Estimated by a model fitted to DFT

monoclinic HfO2, complex of Fe substituting for Hf and Cd on the Hf sublattice at nearest-neighbour separation by ML-estimated HSE06 (remark: shallow levels aren't counted) → thermodynamic charge transition level (0/-1) from the valence band 1.07 eV
tetragonal ZrO2, interstitial W atom carrying total charge +1 by ML-predicted HSE06 → migration enthalpy 2.04 eV
4H-SiC, complex of Sb at a site normally held by Si and the Mg-on-Si substitution at nearest-neighbour separation by ML-estimated HSE06 → pair binding energy for a Fermi level at the conduction band's bottom 0.84 eV
α-Al2O3, Mn occupying one Al site immediately neighbouring the W_Al substitutional defect by ML-estimated HSE06 (remark: shallow levels aren't counted) → transition level above valence band (-1/-2) 6.86 eV
wurtzite GaN, single Mo atom replacing Ga in the first coordination shell of one Li atom in an interstitial position by ML-estimated HSE06 → pair binding energy for a Fermi level at the valence band's top -1.35 eV